According to ML-DFT-r2SCAN, Sn8Cu8GaEu3 (P-4m2, No. 115) has a shear modulus of 31.1 GPa. At the ML-DFT-r2SCAN level, Ir3NiSi4 (P21/m, No. 11) shows a shear modulus of 102 GPa.